Predictions of a model fitted to DFT (not simulated directly):

Within ML-r2SCAN and r2SCAN+rVV10, ordered Ba₂.₂₅Sr₀.₇₅As₄ in Pm is found to have a refractive index of 3.12. ZnFeAlO₄ in Imma was studied in ML-HSE06, where its refractive index equals 1.97. Within ML-HSE06, C₁₂H₈Cl₂MnAl₄ in Pnnm is found to have a refractive index of 1.80. Within ML-r2SCANh, of the electrons alone, at long wavelengths, Pb2As2O7 in Fd-3m is found to have a refractive index of 2.39. Within ML-HSE06, Cr(NAg3)2C2O4 in Ama2 is found to have a refractive index of 2.32. Within ML-r²SCAN, CdAl₂SeS₃ in P1 is found to have a refractive index of 2.20. Within ML-r²SCAN, lanthanum(III) telluride in Pnma is found to have a refractive index of 3.22. ordered K₀.₅Na₀.₅VMoO₆ in P1 was studied in ML-HSE06, where its refractive index equals 1.94. ZnScRhO4 in Imma was studied in ML-r²SCAN, where its refractive index equals 2.33. CaAgSF in P4/nmm was studied in ML-HSE06, where its refractive index equals 2.16. Hf₂Mn₂SiS₁₁ in P4̄m2 was studied in ML-r2SCAN and r2SCAN+rVV10, where its refractive index equals 2.99. RbMo(SO₄)₂ in C2/m was studied in ML-r2SCAN+U and HSE06, where its refractive index equals 1.594. Ba2CaSbAs in Cmc21 was studied in ML-r2SCAN and r2SCAN+rVV10, where its refractive index equals 2.81. Within ML-HSE06, CsF3 in C2/c is found to have a refractive index of 1.583. Ag2TeS3 in Cc was studied in ML-r²SCAN, where its refractive index equals 2.83. Ni₂Sn₃O₈ in C2/m was studied in ML-HSE06, where its refractive index equals 1.96. Sn₂Ge₂O₇ in P1̄ was studied in ML-HSE06, where its refractive index equals 1.96. Within ML-HSE06, Sr₂Cu(PO₄)₂ in C2/m is found to have a refractive index of 1.631. lithium zinc silicate in Pmn2₁ was studied in ML-r2SCAN, of the electrons alone, at long wavelengths, where its refractive index equals 1.69. Within ML-r2SCAN and r2SCAN+rVV10, Pd2SnO6 in C2/m is found to have a refractive index of 2.67. Within ML-r²SCAN, Li₃Ca₂Zn₄H₃O₉ in Immm is found to have a refractive index of 1.82. Within ML-PBEsol+U, BaSrNiWO₆ in P4/nmm is found to have a refractive index of 2.25. Within ML-r2SCAN and r2SCAN+rVV10, BaCu₂GeSeS₃ in P1 is found to have a refractive index of 2.51. Within ML-HSE06, Ga7Ti8AsF48 in P-1 is found to have a refractive index of 1.511. Zr3SrO4F6 in Fm-3m was studied in ML-HSE06, where its refractive index equals 1.81. BeV₄O₈ in Cm was studied in ML-r2SCAN+U and HSE06, where its refractive index equals 2.46. Within ML-HSE06, U(AsO4)Cl in Cmcm is found to have a refractive index of 1.99. Within ML-r²SCAN, AlAg₆BS₆ in P1 is found to have a refractive index of 2.65. Within ML-HSE06, Y2Zn2O5 in Pnma is found to have a refractive index of 1.92. EuSbO₄ in P2/c was studied in ML-HSE06, where its refractive index equals 2.00. Within ML-HSE06, NaBeSb in P4/nmm is found to have a refractive index of 2.95. Ba₃Ag₅I₄F₇ in P6₃ was studied in ML-HSE06, where its refractive index equals 1.89.